- GeRhF6 (R-3): ML-PBEsol+U electronic permittivity 2.93
- Pb3Se2O6I2 (C2/c): ML-HSE06 electronic permittivity 4.70
- SnZrThLi2S6 (P-1): ML-HSEsol electronic permittivity 7.10
- CoCu2LaSr2O7 (Ima2): ML-r2SCAN and HSE06 electronic permittivity 4.89
- AuK4OBr (C2): ML-r²SCAN electronic permittivity by r2SCAN 3.30
- TlBiRb2F8 (P2_1): ML-r²SCAN electronic permittivity by r2SCAN 2.52
- Mg4GeS5 (R-3m): ML-r²SCAN electronic permittivity 6.59
- Ba6Te7Pb2Se (C2/c): ML-r²SCAN electronic permittivity by r2SCAN 6.96
- ZrSr2Se4 (I4/mmm): ML-r2SCAN and r2SCAN+rVV10 electronic permittivity 7.57
- W2Ce3O6Cl5 (C2/m): ML-HSE06 electronic permittivity 4.34
- Zn2BaRb2O4 (C2/m): ML-HSE06 electronic permittivity 3.19
- Fe7Mn4TiP2Se14 (Fd-3m): ML-HSE06 electronic permittivity 10.1
- In4Si3Sn3S14 (Pm): ML-r2SCANh electronic permittivity 6.73
- K2S2O7 (P-1): ML-HSE06 electronic permittivity 2.19
- ZrMnS3 (P2_1/c): ML-HSE06, on the structure from r2SCAN+U electronic permittivity 8.2
- Ca2SrF6 (P-31m): ML-HSE06 electronic permittivity 1.97
- TmAsO3 (P2_1/m): ML-r²SCAN electronic permittivity by r2SCAN 4.33
- (KrF2)2·HF (Cm): ML-r2SCAN+rVV10 and HSE06 electronic permittivity 2.41
- BiBO3 (P21/c): ML-r²SCAN electronic permittivity by r2SCAN 4.23
- TiSc2HfO7 (P2_1/c): ML-r²SCAN electronic permittivity 5.01
- Mg2Ca2Sr2BP5 (P-1): ML-HSE06 electronic permittivity 6.93
- Na3Mg6AlP6O24 (R-3c): ML-HSE06 electronic permittivity 2.52
- TiCuBr3 (C2/m): ML-HSE06 electronic permittivity 4.46
- tetragonal Tm2Ge2O7: ML-r2SCANh electronic permittivity 3.38